Machine-learning estimates, not calculations

Compound, Symmetry, Case, Theory, Migration barrier [eV]
tetragonal zirconium(IV) oxide, -, "diffusion of zirconium-site tin via zirconium vacancies, -4 charge state", ML-DFT-r2SCAN, 3.13
SiC, F-43m, "Mg migration by the interstitial mechanism, 3C, charge +2", ML-DFT-r2SCAN, 2.53